Neural-network predictions for real and hypothetical materials (not calculations).

Formula	Symmetry	Case	Method	Remark	Result
Ca3HfO5	P4/ncc	-	ML-r²SCAN	-	heat of formation -3.34 eV per atom
a-Sn0.94La0.06O0.34N1.08	-	-	ML-r2SCAN+rVV10	a learned potential made the glass	mass density (ρ) 6.44 g cm⁻³
RbDyS2	R-3m	-	ML-r2SCAN and r2SCAN+rVV10	-	total (electronic + ionic) dielectric constant 11.0
Zn5In2Se8 (112) surface	I-4m2	-	ML-r2SCAN+rVV10	-	surface energy γ 0.61 J/m^2
Bi2Mg15Te12	R-3	-	ML-r2SCAN+rVV10	-	heat of formation -0.83 eV per atom
GeS2	Fdd2	As_Ge	ML-r2SCAN+rVV10 with HSE06 band edges	further charges may be stable	trap level Et − Ev (0/−) 2.03 eV
CuIn6NbO12	R-3	-	ML-r²SCAN	-	r2SCAN plasma frequency 0.80 eV
K6AlInBi4 (110) surface	Ibam	from the bulk band edges	ML-r2SCAN+rVV10	-	ionization potential 2.58 eV
Gd2HfO5	C2/c	-	ML-r²SCAN	without LO-TO splitting	maximum zone-center phonon frequency (no LO-TO splitting) 739 cm^-1
film of LuSi on ZnO (000-1)	-	-	ML-r2SCAN with HSE06 band edges	this method failed a lab check	electron barrier height -0.10 eV
monolayer ZrNCl on PdBi2	-	-	ML-r2SCAN+rVV10	-	work of separation without relaxation 0.29 J/m^2
Mg4(BH4)(BO3)2F	C2	-	ML-r2SCAN+rVV10	-	electron effective mass m* 0.74 mₑ